Estimated by a model fitted to DFT

Ge (100) on a Mg3Sb2 (0001) substrate / surrogate r²SCAN+rVV10 / work of separation (WoS): 1.04 J/m^2